At the ML-r2SCAN+rVV10 with HSE06 band edges level, PrOBr(001) grown on RbHoO2(10-14) (remark: 4f levels left out) shows a conduction-band edge of PrOBr above that of RbHoO2 of -2.48 eV.